Estimated by a model fitted to DFT

estimated HSE06 run on monoclinic HfO2, nearest-neighbour configuration of the In_Hf substitutional defect and Cd on the Hf sublattice finished: binding energy when E_F lies at the host's own trapped hole's level = 0.42 eV
surrogate HSE06 run on wurtzite GaN, Mo at a Ga site beside Ca replacing a Ga atom finished: fixed-charge binding energy (q = -1) = 0.19 eV
ML-HSE06 run on 4H-SiC (P63mc), nearest-neighbor pair of an extra, interstitial nitrogen atom and a Li_i interstitial finished: binding energy for E_F pinned at the valence band's top = 0.22 eV